Estimated by a model fitted to DFT

Q: What does surrogate HSE06 give for one Cl atom in place of a host C atom with substitutional Ag on the Si site as its nearest neighbour in 4H-SiC?
A: The binding energy (positive if they attract) (Ag_Si(-2) + Cl_C(+1) → Ag_Si–Cl_C(-1)) is 3.95 eV.

Q: What does ML-DFT-HSE06 give for a chromium interstitial defect adjacent to substitutional vanadium in carbon (C) in Fd-3m, no. 227?
A: The Eb for neutral pair from neutral constituents (isolated defects minus complex) is 3.27 eV.

Q: What does ML-estimated HSE06 give for Si on the Ga site paired with W at a Ga site in wurtzite GaN in P63mc?
A: The binding energy (positive if they attract) (Si_Ga(+1) + W_Ga(+2) → Si_Ga–W_Ga(+3)) is -0.86 eV.

Task: estimate the surrogate HSE06 result for a Cr_i interstitial paired with a Cu_i interstitial in monoclinic HfO2.
Answer: binding energy with the Fermi level at mid-gap 0.16 eV

Task: estimate the ML-estimated HSE06 result for a phosphorus atom occupying a titanium site beside phosphorus replacing a titanium atom in anatase TiO2.
Answer: defect-pair binding energy for P_Ti(-1) + P_Ti(+1) → P_Ti–P_Ti(0) 0.65 eV

Q: What does estimated HSE06 give for a nearest-neighbor pair of a chlorine atom at an interstitial site and cadmium on the gallium site in monoclinic Ga2O3?
A: The Fermi-level-dependent binding energy at the host's own trapped hole's level is 0.25 eV.

Task: estimate the ML-HSE06 result for Br occupying one O site paired with an interstitial O atom at nearest-neighbour distance in InGaZnO4 in P2/m (an ordered alloy).
Answer: complex binding energy for total charge -1 1.35 eV

Task: estimate the ML-HSE06 result for the Si_Sn-O_i pair in rutile SnO2.
Answer: binding energy with pair and constituents neutral 0.79 eV

Task: estimate the ML-predicted HSE06 result for Be occupying one Si site paired with Mg substituting for Si at nearest-neighbour distance in β-Si3N4.
Answer: equilibrium binding energy at the conduction band's bottom -2.15 eV

Q: What does ML-HSE06 give for the 1NN complex of the B_La substitutional defect with C occupying one La site in A-La2O3?
A: The binding energy (attraction positive) for B_La(+1) + C_La(+2) → B_La–C_La(+3) is 0.96 eV.

Q: What does ML-HSE06 give for a Li interstitial beside Ta on the Zr site in m-ZrO2?
A: The binding energy (positive if they attract) (Ta_Zr(0) + Li_i(-1) → Ta_Zr–Li_i(-1)) is 0.29 eV.

Task: estimate the surrogate HSE06 result for the Fe_Zr-N_O complex in HfZrO4 in Pc (an ordered alloy).
Answer: binding energy of the complex formed via Fe_Zr(+1) + N_O(+5) → Fe_Zr–N_O(+6) 1.16 eV

Task: estimate the estimated HSE06 result for substitutional Be on the Si sublattice next to an O atom at an interstitial site in α-quartz SiO2 in P3221.
Answer: pair binding energy (Be_Si(-2) + O_i(0) → Be_Si–O_i(-2)) 0.65 eV

Task: estimate the ML-HSE06 result for a complex of the Sn_Al substitutional defect and a single H interstitial at nearest-neighbour separation in 2H-AlN.
Answer: association energy for Sn_Al(-1) + H_i(-1) → Sn_Al–H_i(-2) -0.09 eV

Q: What does ML-estimated HSE06 give for one Si atom in place of a host Ge atom paired with interstitial Cl at nearest-neighbour distance in germanium?
A: The binding energy (positive if they attract) (Si_Ge(0) + Cl_i(0) → Si_Ge–Cl_i(0)) is 0.22 eV.

Task: estimate the ML-estimated HSE06 result for one As atom in place of a host B atom immediately neighbouring B at an interstitial site in h-BN.
Answer: binding energy (positive if they attract) (Fermi level at mid-gap) 1.76 eV